Properties predicted by machine learning for real and hypothetical materials (not simulated directly).

At the ML-r²SCAN+U level, Cr2YBaP2O11 [P21/c, #14] shows a C33 of 180 GPa.